Machine-learning estimates, not calculations

{"formula": "zinc-blende AlAs", "case": "Ge-on-Al substitution and a single Be interstitial on neighbouring sites", "xc": "surrogate HSE06", "binding energy (Fermi level at mid-gap) [eV]": 0.06}
{"formula": "sinoite (Si2N2O)", "case": "nearest-neighbour configuration of C at a site normally held by O and substitutional Se on the O site", "xc": "estimated HSE06", "remark": "shallow levels aren't counted", "+2/+1 thermodynamic level (from VBM) [eV]": 0.63}
{"formula": "2H-MoS2", "sg": "P63/mmc", "case": "substitutional silver on the molybdenum sublattice paired with lanthanum in place of one molybdenum atom", "xc": "ML-estimated HSE06", "pair binding energy at total charge -1 [eV]": 0.72}
{"formula": "4H-SiC", "case": "P on C's site next to Re on Si's site", "xc": "ML-predicted HSE06", "complex binding energy for total charge -1 [eV]": 1.53}
{"formula": "bulk 2H-WSe2", "case": "nearest-neighbor pair of a vacancy on the tungsten site and substitutional beryllium on the tungsten sublattice", "xc": "ML-HSE06", "charge-conserving binding energy for Be_W(-2) + v_W(-1) → Be_W–v_W(-3) [eV]": 0.47}
{"formula": "Ga2O3", "sg": "C2/m", "case": "N on interstitial sites in the 0 charge state, β-phase", "xc": "ML-r2SCAN", "migration barrier [eV]": 1.23}
{"formula": "monoclinic HfO2", "case": "Re on Hf's site next to W on Hf's site", "xc": "ML-predicted HSE06", "remark": "shallow levels aren't counted", "E_C − ε(+4/+3) [eV]": 3.52}
{"formula": "alpha-SnO", "sg": "P4/nmm", "case": "Na on Sn's site next to Zr on Sn's site", "xc": "ML-estimated HSE06", "binding energy associated with Na_Sn(-1) + Zr_Sn(0) → Na_Sn–Zr_Sn(-1) [eV]": 0.01}
{"formula": "A-La2O3", "case": "Hf substituting for La directly beside the Mn interstitial", "xc": "ML-HSE06", "binding energy (attraction positive) for Hf_La(+1) + Mn_i(+2) → Hf_La–Mn_i(+3) [eV]": 0.34}
{"formula": "ZnS", "case": "Ge(i) [0], zinc-blende", "xc": "ML-predicted HSE06", "long-range migration barrier [eV]": 0.74}
{"formula": "silicon", "case": "complex of silver replacing a silicon atom and tellurium at a silicon site", "xc": "ML-HSE06", "remark": "shallow levels aren't counted", "transition level above valence band (0/-1) [eV]": 0.91}
{"formula": "ZB GaAs", "case": "Li_i defect paired with a single Si atom replacing Ga at nearest-neighbour distance", "xc": "ML-HSE06", "energy released by the reaction Si_Ga(+1) + Li_i(+1) + 2 e⁻ → Si_Ga–Li_i(0) [eV]": -0.13}
{"formula": "HfZrO4", "sg": "Pc", "case": "Zn at a Zr site beside Al at a Zr site, an ordered alloy", "xc": "ML-estimated HSE06", "remark": "shallow levels aren't counted", "transition level above valence band (+1/0) [eV]": 0.6}
{"formula": "bixbyite In2O3", "case": "single Ca atom replacing In with La occupying one In site as its nearest neighbour", "xc": "surrogate HSE06", "defect-pair binding energy for Ca_In(0) + La_In(0) → Ca_In–La_In(0) [eV]": 0.34}
{"formula": "β-Si3N4", "case": "substitutional Zn on the Si site and Ca at a site normally held by Si on neighbouring sites", "xc": "estimated HSE06", "remark": "shallow levels aren't counted", "distance of the -3/-4 level below the conduction band [eV]": 2.52}
{"formula": "rutile SnO2", "case": "one In atom in place of a host Sn atom in the first coordination shell of Li substituting for Sn", "xc": "surrogate HSE06", "binding energy (positive if they attract) (In_Sn(-1) + Li_Sn(-2) → In_Sn–Li_Sn(-3)) [eV]": -0.36}